Estimates for ideal, clean interfaces

Calculations on ThGe(100) covered by Ba2Nb5O9(001) with ML-predicted r2SCAN+rVV10 yield a work of separation of 2 J/m². With ML-predicted r2SCAN+rVV10, we obtain for Ni3P(110) covered by CoSi(110) a work of separation of 2.8 J/m². With ML-predicted r2SCAN+rVV10, we obtain for BaS(100) covered by Ca3PN(100) a work of separation of 0.8 J/m². With ML-predicted r2SCAN+rVV10, we obtain for MgGeP2(110) covered by Cr3C2(001) (remark: this method failed a lab check: work of separation) a work of separation of 2.9 J/m². Calculations on MoSi2(110) covered by CoSn2(110) with ML-predicted r2SCAN+rVV10 yield a work of separation of 2.2 J/m². Calculations on P63/mmc Hf(10-11) on R-3m LaCuO2(01-12) with ML-predicted r2SCAN+rVV10 (remark: this method failed a lab check: work of separation) yield a work of separation of 2.8 J/m². Calculations on BaPd(010) covered by PrPt2(111) with ML-predicted r2SCAN+rVV10 yield a work of separation of 1.8 J/m². Calculations on RuIn3(101) covered by BaZrO3(110) with ML-predicted r2SCAN+rVV10 yield a work of separation of 0.9 J/m². With ML-predicted r2SCAN+rVV10, we obtain for TaC(100) covered by CoSi(100) a work of separation of 3 J/m². With ML-predicted r2SCAN+rVV10, we obtain for P-6m2 NbN(10-10) on R-3m B13C2(01-15) a work of separation of 2.9 J/m². Calculations on NiCl2(0001) covered by RbHoS2(0001) with ML-predicted r2SCAN+rVV10 yield a work of separation of 0.2 J/m². With ML-predicted r2SCAN+rVV10, we obtain for the Pb(111)–Al2SiO5(001) (andalusite structure) interface (remark: this method failed a lab check: a work of adhesion's change between two substrates) a work of separation of 0.4 J/m².